At the ML-r2SCAN+rVV10 level, the Cs₂Pd₃SnSe₆ (0001) surface (space group R3̄m, #166) shows a VBM depth below vacuum of 3.35 eV.

According to ML-DFT (r2SCAN), the MgTe (110) surface (space group F4̄3m, #216) has a VBM depth below vacuum of 6.12 eV.

At the ML-r2SCAN+rVV10 level, the Nd₄O₄PF (0001) surface (space group P3̄m1, #164) (remark: 4f levels left out) shows a VBM depth below vacuum of 3.43 eV.

At the ML-DFT (r2SCAN) level, the BaSnF₄ (110) surface (space group P1̄, #2) shows a VBM depth below vacuum of 5.65 eV.

According to ML-DFT (r2SCAN), the (110) surface of Na2AgIn2AlTe6 (space group I-42d) has a VBM depth below vacuum of 5.40 eV.

At the ML-r2SCAN+rVV10 level, the RbKCuVTe₄ (201) surface (space group P2/c, #13) shows a VBM depth below vacuum of 4.28 eV.

At the ML-r2SCAN+rVV10 level, the MgCd₃S₄ (102) surface (space group I4̄2m, #121) shows a VBM depth below vacuum of 6.43 eV.

According to ML-DFT (r2SCAN), the Be₂As₂O₇ (110) surface (space group Fd3̄m, #227) has a VBM depth below vacuum of 7.73 eV.

According to ML-DFT (r2SCAN), the K₂CuSbN₄ (110) surface (space group I4̄, #82) has a VBM depth below vacuum of 2.94 eV.

At the ML-r2SCAN+rVV10 level, the Bi₃SBr₇ (112̄1) surface (space group P3m1, #156) shows a VBM depth below vacuum of 6.65 eV.

At the ML-r2SCAN+rVV10 level, the Al₇Ge₂P₇ (101̄7) surface (space group R3m, #160) shows a VBM depth below vacuum of 5.21 eV.

According to ML-r2SCAN+rVV10, the CdGaSbS (011̄2) surface (space group R3m, #160) has a VBM depth below vacuum of 5.12 eV.